Calculated results with some random noise added

formula; symmetry; system; method; remark; result
HfSiO4; I41/amd; Si on Hf's site next to a vacancy of Hf; approximate HSE06; Si_Hf–v_Hf(-4) may not be converged; energy of the -2/-4 transition below the conduction band bottom 4.74 eV
β-Ga2O3; C2/m; nearest-neighbour configuration of F substituting for O and the N_O substitutional defect; approximate HSE06; -; transition level below conduction band (+2/+1) 2.98 eV
4H-SiC; P63mc; Ga on Si's site; approximate HSE06; -; distance of the 0/-1 level below the conduction band 2.74 eV
c-BN; -; vacancy of B next to interstitial H; approximate HSE06; -; transition level below conduction band (+1/0) 5.37 eV
tetragonal SrTiO3; -; nearest-neighbor pair of a Mg_Ti substitution and substitutional Al on the Ti sublattice; approximate HSE06; "sensitive to the host's soft mode; the perfect host can distort, which the reference lacks; the host may rearrange around Al_Ti–Mg_Ti(0)"; E_C − ε(0/-1) 3.17 eV
InGaZnO4; P2/m; Li on Zn's site next to a vacancy of In, an ordered alloy; approximate HSE06; "the host may rearrange around Li_Zn–v_In(-1); Li_Zn–v_In can rearrange into a lower defect"; E_C − ε(-1/-3) 1.65 eV
HfO2; Pca21; Al_Hf-N_O complex; approximate HSE06; -; energy of the +3/+1 transition below the conduction band bottom 3.54 eV
zinc-blende SiGe; -; Sn on Ge's site next to interstitial H, an ordered alloy; approximate HSE06; Sn_Ge–H_i(+1) can rearrange into a lower defect; +1/-1 level below the conduction band minimum 0.8 eV
α-quartz SiO2; -; B_Si-Sn_Si complex; approximate HSE06; -; transition level below conduction band (0/-1) 5.57 eV
monoclinic ZrO2; P21/c; one F atom in place of a host O atom directly beside Al at a site normally held by Zr; approximate HSE06; -; E_C − ε(+1/0) 4.95 eV
zinc-blende ZnS; -; complex of a vacant S site and a missing S atom; approximate HSE06; -; energy of the +2/0 transition below the conduction band bottom 2 eV
C; Fd-3m; one S atom in place of a host C atom and the Mg_C substitutional defect on neighbouring sites; approximate HSE06; -; ε(+1/0) measured down from the conduction band edge 4.08 eV